Learned estimates of DFT results for known or invented materials (not simulated directly):

| Crystal | Symmetry | Method | Interband contribution to ε_2 at 0.5 eV |
|---|---|---|---|
| YPd2Zn5 | Immm | ML-DFT-r2SCAN | 100 |
| Sr2YAg2 | P4/mbm | ML-DFT-r2SCAN | 63 |
| Pd2Te6Ti | #12 | ML-r2SCAN+rVV10 | 38.7 |
| LaPPt | #187 | ML-DFT-r2SCAN | 7.6 |
| Al5Fe6Sn | #71 | ML-DFT-r2SCAN | 54 |
| Ca2In3Ti2Zn | #8 | ML-DFT-r2SCAN | 37.5 |
| Bi2CaSe2Sr | #47 | ML-r2SCAN+rVV10 | 7.5 |
| Cu2Hf3IrSi6 | #63 | ML-DFT-r2SCAN | 52 |
| Al9Ga4Sc11 | #65 | ML-DFT-r2SCAN | 45.5 |
| Ta3Ba | Pm-3n | ML-DFT-r2SCAN | 59 |
| Al3HfPd4Y2 | #115 | ML-DFT-r2SCAN | 79 |
| InRuSi2Sr | #119 | ML-DFT-r2SCAN | 35.2 |
| Au3Ca2In4 | #164 | ML-r2SCAN+rVV10 | 89 |
| Ba2Ga3Pd4 | #12 | ML-DFT-r2SCAN | 69 |
| Pd2Pt5Ti2 | #12 | ML-DFT-r2SCAN | 75 |
| Al4Ir5W | #123 | ML-DFT-r2SCAN | 29.3 |